NpNa₂Rb₂N₄ in C2/m
functional: ML-HSE06
estimated bandgap energy: 1.43 eV

CrMgO₄ in R3̄c
functional: ML-r²SCAN
κ_L (avg., isotopically pure, 300 K, r2SCAN-BTE): 4.8 W/(m·K)

Sc₁₅Bi₁₆SbO₄₈ in R3
functional: ML-r²SCAN
effective mass of holes: 7.6 m_e

Ta₁₇Ti₈.₃Ge₃.₄Al₂.₂O₆₉.₁ glass
functional: ML-r2SCAN+rVV10
remark: a learned potential made the glass
Young's modulus: 94 GPa